Surrogate-model predictions

With surrogate HSE06, we obtain for the tellurium-sodium pair (TeO–NaSr) in tetragonal SrTiO₃ (I4/mcm) a binding energy (positive if they attract) (Na_Sr(-1) + Te_O(0) → Na_Sr–Te_O(-1)) of 0.25 eV.
With surrogate HSE06, we obtain for the tantalum-lithium pair (TaIn–LiZn) in InGaZnO₄ (P2/m) (alloy in an ordered configuration) a binding energy (positive if they attract) (Li_Zn(-1) + Ta_In(+2) → Li_Zn–Ta_In(+1)) of 0.74 eV.
Calculations on the silicon-carbon pair (SiAl–CAl) in wurtzite AlN (P6₃mc) with surrogate HSE06 yield a binding energy (positive if they attract) (C_Al(-3) + Si_Al(+1) → C_Al–Si_Al(-2)) of 1.99 eV.
Calculations on the vacancy-sodium pair (VS–NaMo) in molybdenite (MoS₂) (P6₃/mmc) with ML-predicted HSE06 yield a binding energy (positive if they attract) (Na_Mo(-1) + v_S(0) + h⁺ → Na_Mo–v_S(0)) of 1.68 eV.
Calculations on the copper-magnesium pair (Cuᵢ–Mg_C) in C (Fd3̄m) with ML-HSE06 yield a binding energy (positive if they attract) (Mg_C(-1) + Cu_i(+1) → Mg_C–Cu_i(0)) of 3.41 eV.
Calculations on the vacancy-calcium pair (VP–CaGa) in cubic GaP with ML-predicted HSE06 yield a binding energy (positive if they attract) (Ca_Ga(-1) + v_P(-1) → Ca_Ga–v_P(-2)) of 0.59 eV.
With ML-predicted HSE06, we obtain for the copper-gallium pair (Cuᵢ–Ga_O) in bromellite (BeO) a binding energy (positive if they attract) (Ga_O(-3) + Cu_i(+1) → Ga_O–Cu_i(-2)) of 3.85 eV.
With surrogate HSE06, we obtain for the fluorine-aluminum pair (Fᵢ–Al_Si) in 4H-SiC (P6₃mc) a binding energy (positive if they attract) (Al_Si(-1) + F_i(-1) → Al_Si–F_i(-2)) of -0.27 eV.
With surrogate HSE06, we obtain for the oxygen-beryllium pair (Oᵢ–Be_Al) in α-Al₂O₃ a binding energy (positive if they attract) (Be_Al(-1) + O_i(-2) → Be_Al–O_i(-3)) of -0.44 eV.
With estimated HSE06, we obtain for the niobium-copper pair (NbMg–CuMg) in MgO (Fm3̄m) a binding energy (positive if they attract) (Fermi level at the valence band's top) of -0.94 eV.
Calculations on the tungsten-fluorine pair (WZn–FS) in sphalerite (ZnS) with estimated HSE06 yield a binding energy (positive if they attract) (F_S(0) + W_Zn(0) → F_S–W_Zn(0)) of 1.32 eV.
Calculations on As on Si's site next to interstitial Li in diamond cubic Si (Fd-3m) with ML-predicted HSE06 yield a binding energy (positive if they attract) (As_Si(+1) + Li_i(+1) + 2 e⁻ → As_Si–Li_i(0)) of 0.04 eV.
With estimated HSE06, we obtain for the tungsten-calcium pair (WSi–CaSi) in sinoite (Si₂N₂O) a binding energy (positive if they attract) (Ca_Si(-1) + W_Si(+1) → Ca_Si–W_Si(0)) of 2.77 eV.
With ML-estimated HSE06, we obtain for Ba on B's site next to Zn on B's site in h-BN (P63/mmc) a binding energy (positive if they attract) (Ba_B(0) + Zn_B(-1) → Ba_B–Zn_B(-1)) of 0.9 eV.
With surrogate HSE06, we obtain for the chlorine-beryllium pair (ClS–BeW) in 2H-WS₂ (P6₃/mmc) a binding energy (positive if they attract) (Be_W(-1) + Cl_S(+1) → Be_W–Cl_S(0)) of 1.42 eV.
With ML-estimated HSE06, we obtain for the vacancy-calcium pair (VSi–CaSi) in beta-Si₃N₄ (P6₃/m) a binding energy (positive if they attract) (Ca_Si(+1) + v_Si(0) → Ca_Si–v_Si(+1)) of 3.4 eV.
Calculations on interstitial C next to interstitial N in wurtzite GaN (P63mc) with ML-estimated HSE06 yield a binding energy (positive if they attract) (C_i(+1) + N_i(+1) → C_i–N_i(+2)) of 1.63 eV.
Calculations on the nitrogen-arsenic pair (NO–AsO) in α-quartz SiO₂ (P3₂21) with ML-estimated HSE06 yield a binding energy (positive if they attract) (Fermi level at the conduction band's bottom) of -0.59 eV.
With ML-estimated HSE06, we obtain for As on O's site next to Si on Zr's site in monoclinic ZrO2 (P21/c) a binding energy (positive if they attract) (Fermi level at mid-gap) of 1.64 eV.
With estimated HSE06, we obtain for Zn on Ge's site next to interstitial vanadium (V, which isn't a vacancy) in diamond-cubic Ge (Fd-3m) a binding energy (positive if they attract) (Zn_Ge(-2) + vanadium_i(+2) + h⁺ → Zn_Ge–vanadium_i(+1)) of 1.49 eV.
Calculations on Cd on Hf's site next to Re on Zr's site in HfZrO4 (Pc) (an ordered alloy) with surrogate HSE06 yield a binding energy (positive if they attract) (Cd_Hf(-2) + Re_Zr(-1) → Cd_Hf–Re_Zr(-3)) of -0.06 eV.
Calculations on the silicon-chlorine pair (SiIn–ClP) in zinc blende InP with estimated HSE06 yield a binding energy (positive if they attract) (Cl_P(+2) + Si_In(+1) → Cl_P–Si_In(+3)) of -0.76 eV.
With ML-predicted HSE06, we obtain for the tungsten-molybdenum pair (WHf–MoHf) in ferroelectric orthorhombic HfO₂ a binding energy (positive if they attract) (Mo_Hf(-1) + W_Hf(-1) → Mo_Hf–W_Hf(-2)) of 0.29 eV.
Calculations on the manganese-carbon pair (MnGa–CO) in beta-Ga₂O₃ (C2/m) with ML-estimated HSE06 yield a binding energy (positive if they attract) (between neutral defects) of 0.36 eV.
Calculations on P on O's site next to Sr on Zn's site in wurtzite ZnO (P63mc) with estimated HSE06 yield a binding energy (positive if they attract) (Fermi level at the valence band's top) of 1.47 eV.
Calculations on the titanium-tellurium pair (TiAl–TeAs) in zinc blende AlAs with estimated HSE06 yield a binding energy (positive if they attract) (Te_As(+1) + Ti_Al(0) → Te_As–Ti_Al(+1)) of 0.27 eV.
Calculations on the nickel-sulfur pair (Niᵢ–S_O) in cubic In₂O₃ with surrogate HSE06 yield a binding energy (positive if they attract) (S_O(+2) + Ni_i(+2) → S_O–Ni_i(+4)) of -0.97 eV.
Calculations on the niobium-magnesium pair (NbLa–MgLa) in A-type La₂O₃ with estimated HSE06 yield a binding energy (positive if they attract) (Mg_La(-1) + Nb_La(-1) → Mg_La–Nb_La(-2)) of 0.09 eV.